Rough figures, taken from calculations and perturbed at random.

Method: approximate DFT-r2SCAN; property: free energy change per solute atom on segregation from the bulk to grain boundaries; structure: Hf in the Ti matrix (T = 700 K); value: -0.20 eV.
The free energy change per solute atom on segregation from the bulk to grain boundaries for Mg in the Au matrix (T = 900 K), according to approximate DFT-r2SCAN, is about 0.0 eV.
For B in the Ru matrix (T = 750 K), we find the approximate DFT-r2SCAN free energy change per solute atom on segregation from the bulk to grain boundaries to be -1.7 eV.
For the free energy change per solute atom on segregation from the bulk to grain boundaries of P in the Ta matrix (T = 450 K), approximate DFT-r2SCAN yields about -2.12 eV.
This section concerns I in Au at 900 K, whose free energy change per solute atom on segregation from the bulk to grain boundaries in approximate DFT-r2SCAN is about -0.55 eV.
For reference, the approximate DFT-r2SCAN free energy change per solute atom on segregation from the bulk to grain boundaries for Hg in the Cu matrix (T = 650 K) is -0.47 eV.
The table lists the approximate DFT-r2SCAN free energy change per solute atom on segregation from the bulk to grain boundaries for Ge in the Ru matrix (T = 800 K) as -0.58 eV.
The approximate DFT-r2SCAN result for the free energy change per solute atom on segregation from the bulk to grain boundaries of In in the Ru matrix (T = 400 K) is -1.0 eV.
For a system consisting of F in Ni at 700 K, the approximate DFT-r2SCAN free energy change per solute atom on segregation from the bulk to grain boundaries is about -1.5 eV.
Approximate DFT-r2SCAN puts the free energy change per solute atom on segregation from the bulk to grain boundaries for Si in the Au matrix (T = 750 K) at about -0.75 eV.
Property: free energy change per solute atom on segregation from the bulk to grain boundaries; system: Rh in the Ni matrix (T = 850 K); approximate DFT-r2SCAN value: -0.3 eV.
We report the approximate DFT-r2SCAN free energy change per solute atom on segregation from the bulk to grain boundaries for P in Ir at 800 K as about -1.80 eV.
Turning to the Sr impurity in HCP Co at T = 800 K, the approximate DFT-r2SCAN free energy change per solute atom on segregation from the bulk to grain boundaries amounts to about -1.8 eV.
Note on Na in the Ni matrix (T = 700 K): free energy change per solute atom on segregation from the bulk to grain boundaries with approximate DFT-r2SCAN is -0.94 eV.
We report the approximate DFT-r2SCAN free energy change per solute atom on segregation from the bulk to grain boundaries for Cu in Rh at 400 K as about -0.31 eV.
